MgFe2NiF10 [C2/c] by ML-r2SCAN+U and HSE06 → static dielectric constant 6.3
K3Ba2UO6 [C2/m] by ML-PBEsol+U → static dielectric constant 15
KAsF4 [P4/mmm] by ML-DFT-r2SCAN → static dielectric constant 11
TaNb3Fe4O16 [I-4m2] by ML-r2SCAN+U and HSE06 → static dielectric constant 46